Estimated by a model fitted to DFT

Task: estimate the estimated r2SCAN+rVV10 result for R-3m PdCoO2(01-12) on Pm-3m Ti3AlN(110).
Answer: W$_{sep}$ 4.36 J/m²

Q: What does estimated r2SCAN+rVV10 give for Fm-3m Rh(110) on P63mc GaN(11-20) (remark: this method failed a lab check: work of separation)?
A: The W$_{sep}$ is 2.61 J/m².

Task: estimate the estimated r2SCAN+rVV10 result for P4/mmm MnAl(001) on Cmc21 Si2N2O(100) (remark: this method failed a lab check: work of separation).
Answer: W$_{sep}$ 2.71 J/m²

Task: estimate the estimated r2SCAN+rVV10 result for ZrTe$_2$ (0001) grown on Sc$_2$O$_2$S (0001) (remark: this method failed a lab check: work of separation).
Answer: W$_{sep}$ 0.26 J/m²

Task: estimate the estimated r2SCAN+rVV10 result for Pnma CuSbS2(001) on P4/nmm SnO(001).
Answer: W$_{sep}$ 0.38 J/m²

Q: What does estimated r2SCAN+rVV10 give for La$_3$TaO$_7$ (001) grown on BaF$_2$ (110)?
A: The W$_{sep}$ is 0.85 J/m².

Task: estimate the estimated r2SCAN+rVV10 result for ThGe (100) grown on SrMg$_2$As$_2$ (10$\bar{1}$1) (remark: this method failed a lab check: work of separation).
Answer: W$_{sep}$ 1.14 J/m²

Q: What does estimated r2SCAN+rVV10 give for P21/m ZrTe3(001) on Pa-3 CuS2(100)?
A: The W$_{sep}$ is 0.32 J/m².

Task: estimate the estimated r2SCAN+rVV10 result for LuS (100) grown on LaCu$_2$ (0001).
Answer: W$_{sep}$ 1.85 J/m²

Q: What does estimated r2SCAN+rVV10 give for VN (100) grown on Li$_2$Se (111) (remark: this method failed a lab check: work of separation)?
A: The W$_{sep}$ is 0.55 J/m².

Task: estimate the estimated r2SCAN+rVV10 result for Ag$_2$F (01$\bar{1}$1) grown on CrB (010).
Answer: W$_{sep}$ 2.7 J/m²

Task: estimate the estimated r2SCAN+rVV10 result for Hf (0001) in contact with TiSi$_2$ (010) (C54 type) (remark: this method has passed no lab check, and failed one on pairs that react).
Answer: W$_{sep}$ 3.98 J/m²